## Zn2Pa2O7 [Cc]
ML-r2SCAN meta-GGA results
electronic dielectric permittivity εel (r2SCAN meta-GGA): 4.55

## rhombohedral BaSiF6 [R-3, #148]
ML-r2SCAN meta-GGA results
electronic dielectric permittivity εel (r2SCAN meta-GGA): 2.19

## triclinic YNi2InO7 [P1, #1]
ML-HSE06 hybrid DFT results
clamped-ion dielectric permittivity ε(∞): 7.03

## LuAu3O6 [P3121]
ML-r2SCAN meta-GGA results
clamped-ion dielectric permittivity ε(∞): 6.41

## triclinic RaNi2(PO4)2 [P-1, #2]
ML-HSE06 hybrid DFT results
clamped-ion dielectric permittivity ε(∞): 2.99

## Pd(SeO3)2 [P-3]
ML-HSE06 hybrid DFT results
clamped-ion dielectric permittivity ε(∞): 4.82

## Sr2ZnPdO5 [Cmc21]
ML-r2SCAN meta-GGA results
electronic dielectric permittivity εel (r2SCAN meta-GGA): 5.85

## NiSc2S4 [Imma]
ML-HSE06 hybrid DFT results
clamped-ion dielectric permittivity ε(∞): 7.16